ML-r²SCAN with hybrid band edges gives a CaMgO2/Si stack (remark: a learned potential made the glass; this method failed a lab check) a conduction band offset (CaMgO2 minus Si) of 1.31 eV. ML-r²SCAN+rVV10 gives a F-43m TiCoSb(110)/Fm-3m Co2FeAl(110) stack (remark: this method failed a lab check) a W_sep of 4.34 J m⁻². ML-DFT-r2SCAN predicts that amorphous SiO2/HfO2 with an oxide layer of 75% Ti and 25% Ce (remark: a learned potential made the glass; this method failed a lab check; the HfO2 is largely crystalline) has a threshold voltage shift of -0.299 V. ML-DFT-r2SCAN gives Ba4Ir4W2O19 (I23) a formation energy from the elements of -2.01 eV per atom. ML-DFT-r2SCAN gives the neutral Al vacancy in hexagonal Hf4AlN3 (P63/mmc) (in the aluminum-rich limit) an E_f of 3.01 eV. ML-DFT-r2SCAN gives the (01-1) facet of triclinic Ba2La2NbAs5 (P-1) an E_vac − E_VBM of 3.57 eV. ML-r²SCAN+rVV10 gives a Pbca HfO2(010)/R-3c Al2S3(01-12) stack, fit 2 (remark: this method failed a lab check) a W_sep of 2.08 J m⁻². an ML model of a learned potential gives amorphous Al0.53Si0.36Ti0.11O1.735 a mass density ρ_m of 2.65 g/cm³. ML-DFT-r2SCAN predicts that Br dissolved in Cu at 700 K has a free energy of grain boundary segregation of -1.12 eV. ML-r²SCAN+rVV10 predicts that monoclinic Cs2Ca3I8 (C2/m) has a formation energy from the elements of -1.83 eV per atom. ML-r²SCAN+rVV10 gives triclinic C11H10ClN3O (P-1) a bulk elastic modulus of 13.5 GPa. ML-RPBE gives the (111) facet of tetragonal CaPt8Cu22Zn (P4/mmm) an E_ads(H) from RPBE of -0.48 eV.